Estimated by a model fitted to DFT

estimated r²SCAN+rVV10 gives a film of hexagonal SrAg$_{5}$(11$\bar{2}$1) on orthorhombic disilicon dinitride oxide (100) (remark: this method failed a lab check: work of separation) a work of separation of 2.7 J/m².
estimated r²SCAN+rVV10 gives a film of hexagonal aluminum nitride (0001)A on hexagonal zinc oxide (0001)A a work of separation of 2.8 J/m².
estimated r²SCAN+rVV10 gives a film of orthorhombic zirconium monogermanide (010) on trigonal tantalum hemicarbide (0001) a work of separation of 3.8 J/m².
estimated r²SCAN+rVV10 gives a film of titanium dioxide (112) [I4$_{1}$/amd] on cubic cesium lead bromide (100) a work of separation of 0.4 J/m².
estimated r²SCAN+rVV10 gives R-3m CuAlO2(01-12) on P63/mmc K3Bi(10-10) a work of separation of 0.5 J/m².
estimated r²SCAN+rVV10 predicts that P63/mmc V2AlC(0001) on Ibam SiS2(100) (remark: this method failed a lab check: work of separation) has a work of separation of 2.6 J/m².
estimated r²SCAN+rVV10 gives a film of cubic LaMg(110) on tetragonal TiGa$_{3}$(112) a work of separation of 2.2 J/m².
estimated r²SCAN+rVV10 gives a film of hexagonal YCu$_{5}$(0001) on tetragonal iron platinum (001) a work of separation of 3.8 J/m².
estimated r²SCAN+rVV10 gives C2/c BiO2(100) on Pnna SnWO4(010) a work of separation of 2.1 J/m².
estimated r²SCAN+rVV10 predicts that ruthenium aluminide (110) on TiSi-terminated Mn5Si3-structured pentatitanium trisilicide (0001) (remark: this method has passed no lab check, and failed one on pairs that react) has a work of separation of 4.2 J/m².
estimated r²SCAN+rVV10 gives P6/mmm CoSn(10-10) on R-3m YOF(0001) (remark: this method failed a lab check: work of separation) a work of separation of 0.5 J/m².
estimated r²SCAN+rVV10 gives a film of tetragonal copper dialuminide (110) on orthorhombic Pd$_{3}$B(010) a work of separation of 3.6 J/m².
estimated r²SCAN+rVV10 predicts that a film of monoclinic titanium monoxide (201) on cubic strontium sulfide (100) (remark: this method failed a lab check: work of separation) has a work of separation of 1.2 J/m².
estimated r²SCAN+rVV10 gives a film of monoclinic Al$_{2}$Ge$_{2}$O$_{7}$(11$\bar{1}$) on rhombohedral boron(01$\bar{1}$2) a work of separation of 2.4 J/m².
estimated r²SCAN+rVV10 predicts that R3m MoS2(0001) on R-3m RbLaO2(0001) has a work of separation of 0.3 J/m².
estimated r²SCAN+rVV10 predicts that a film of monoclinic hafnium trisulfide (001) on rhombohedral zinc hexafluorostannate (01$\bar{1}$2) has a work of separation of 0.2 J/m².
estimated r²SCAN+rVV10 gives a film of cubic YNi$_{2}$(111) on hexagonal scandium diboride (10$\bar{1}$1) a work of separation of 3.2 J/m².
estimated r²SCAN+rVV10 gives magnesium(0001) on carbon(110) (diamond type) (remark: this method failed its lab check) a work of separation of 2.9 J/m².
estimated r²SCAN+rVV10 gives P213 RuSi(110) on Pm-3m TlBr(110) a work of separation of 0.8 J/m².
estimated r²SCAN+rVV10 gives a film of cubic holmium arsenide (100) on tetragonal indium(101) a work of separation of 0.9 J/m².
estimated r²SCAN+rVV10 gives a film of cubic Nb$_{3}$Te(110) on cubic Cu$_{3}$Au(110) a work of separation of 4.1 J/m².
estimated r²SCAN+rVV10 predicts that a film of cubic nickel monoaluminide (110) on orthorhombic ruthenium diantimonide (110) (remark: this method failed a lab check: work of separation) has a work of separation of 1.3 J/m².
estimated r²SCAN+rVV10 gives a film of cubic TmAu(111) on tungsten(110) [Im$\bar{3}$m] a work of separation of 3.2 J/m².
estimated r²SCAN+rVV10 predicts that a film of hexagonal thulium(0001) on hexagonal chromium aluminum carbide (0001) has a work of separation of 3.8 J/m².
estimated r²SCAN+rVV10 gives a film of tetragonal tin(110) on cubic barium fluoride (110) (remark: this method failed a lab check: work of separation) a work of separation of 0.3 J/m².
estimated r²SCAN+rVV10 gives La(001) on YB2(10−11) (aluminium diboride structure) (remark: this method has passed no lab check, and failed one on pairs that react) a work of separation of 2.1 J/m².
estimated r²SCAN+rVV10 gives a film of rhombohedral Ba$_{2}$BiSbO$_{6}$(0001) on hexagonal sodium peroxide (0001) a work of separation of 1.3 J/m².
estimated r²SCAN+rVV10 predicts that a film of cubic rubidium selenide (110) on cubic lanthanum zirconate (110) has a work of separation of 0.6 J/m².
estimated r²SCAN+rVV10 gives a film of tetragonal copper dialuminide (211) on cubic palladium(111) a work of separation of 4.5 J/m².
estimated r²SCAN+rVV10 predicts that a film of cubic magnesium germanide (110) on cubic rubidium bromide (100) has a work of separation of 0.3 J/m².
estimated r²SCAN+rVV10 gives Fm-3m Ni(100) on C2/m CuAl(10-1) a work of separation of 4.1 J/m².
estimated r²SCAN+rVV10 predicts that Pm-3m Cu3Au(100) on R-3m Sb(01-15) has a work of separation of 1.7 J/m².